Approximate values from a learned model for real and hypothetical materials (not simulated directly).

When the Th-Fe-Ir compound Th3FeIr2 [Cmmm, no. 65] is calculated with ML-r²SCAN, the charge-current spin polarization Pj is 9 %.

We ran ML-r²SCAN on the Co-Zn compound Co4Zn3 [I4/mmm, no. 139] and found that its charge-current spin polarization Pj is 71 %.